formula, symmetry, case, method, remark, result
orthorhombic Ba₂ZnSb₂(110) grown on monoclinic BaBiO₃(201̄), -, -, ML-r2SCAN+rVV10 with HSE06 band edges, -, VBO (Ba₂ZnSb₂ − BaBiO₃) 0.65 eV
Cs₂EuIO₆, "P2₁/c, monoclinic", -, ML-r2SCAN, -, effective mass of holes 5.5 m_e
KSeO₂, "P4/nmm, tetragonal", -, ML-r2SCAN, -, estimated bandgap 1.64 eV
"interface of β-(InₓGa₁₋ₓ)₂O₃ (x = 0.25) with β-(InₓGa₁₋ₓ)₂O₃ (x = 0.125), (2̄01) orientation, at the in-plane lattice constant of β-Al₁.₂₅In₀.₅Ga₀.₂₅O₃", -, -, an ML model of a dielectric-dependent hybrid+SOC, this method failed a lab check, CBO (β-In₀.₂₅Ga₁.₇₅O₃ − β-In₀.₅Ga₁.₅O₃) 0.09 eV
(110) ordered NaMn₆Zn₆Te₆.₅Se₆.₅ surface, "P1, triclinic", -, ML-r2SCAN, -, γ_surf 0.36 J/m^2
Hf(TeO3)2, P21/c, (100) surface, ML-r2SCAN, -, ionization potential 6.90 eV
CsHgF₃, "Pm3̄m, cubic", "fluorine vacancy migration, ion charge: -1, path: the easiest", ML-r2SCAN on a learned potential's paths, -, barrier height for migration 0.25 eV
"amorphous germanium-antimony-selenium (41 at.% Ge, 19 at.% Sb and 40 at.% Se)", -, -, ML-r2SCAN+rVV10, a learned potential made the glass, modulus of elasticity 32.7 GPa
Sc2MgO, P4/ncc, -, ML-r2SCAN+rVV10, -, E_form -1.61 eV atom⁻¹
F-43m ZnSe(110) on R-3c LaAlO3(10-14), -, -, ML-r2SCAN+rVV10 with HSE06 band edges, -, VBO (ZnSe − LaAlO₃) 2.65 eV
1L-GaS supported on NiSi₂(110), -, -, ML-r2SCAN+rVV10 with HSE06 band edges, this method failed a lab check, barrier height ΦBn 1.08 eV
TiSi₂(021) [Cmcm]/t-HfO₂(100) interface, -, -, ML-r2SCAN+rVV10, this method failed a lab check, W_sep 1.27 J/m^2